* LaMgSc₄(101̄1) surface [P6/mmm, No. 191]: ML-r²SCAN vacuum work function 3.17 eV